## Ag₂GeTe₂S (Cmc2₁, orthorhombic), interstitial H (Hᵢ)
an ML model of the study of a defect (r2SCAN+rVV10, against HSE06's band edges) results
remark: further charges may be stable
defect's formation energy in mid-gap, under the growth that favours it: 1.27 eV

## interface between Ti₃Au and InP (110)
ML-r2SCAN meta-GGA results
interface energy: -0.45 J/m²

## Mn₆CdGa₈AuO₂₄ (C2, monoclinic)
ML-HSE06 hybrid DFT results
predicted band gap: 1.90 eV

## Tb₁₆WP₁₅ (Cm, monoclinic)
ML-r2SCAN meta-GGA results
plasma frequency: 1.63 eV